{"formula": "SrSc5Ag6", "sg": "Immm", "xc": "ML-r2SCAN meta-GGA", "smallest principal Drude plasma energy ħω_p [eV]": 3.35}
{"formula": "Ca2La3P12Pd6Ru", "sg": "C2/c", "xc": "ML-r2SCAN meta-GGA", "DOS(E_F) [per eV per atom]": 0.263}